HfNb(111) surface [No. 63] by ML-PBEsol -> E$_{vac}$ − E$_{F}$ 4.3 eV